Machine-learning estimates, not calculations

Calculations on the Cr interstitial in the first coordination shell of a single C atom replacing Si in α-quartz SiO2 with ML-HSE06 (remark: shallow levels aren't counted) yield a ε(+1/0) above the valence band maximum of 4.42 eV. With estimated HSE06, we obtain for Zn on Zr's site next to a vacancy of Zr in HfZrO4 in Pc (an ordered alloy) (remark: shallow levels aren't counted) a depth of the -3/-4 level below the CBM of 3.47 eV.